Surrogate-model predictions

With ML-estimated r2SCAN+rVV10, we obtain for the tetragonal TaAs(001)/cubic ZrMo2(100) interface a work of separation of 4.67 J/m². Calculations on I4/mmm Pt2Si(112) on Fm-3m Co2FeAl(100) with ML-estimated r2SCAN+rVV10 yield a work of separation of 3.79 J/m².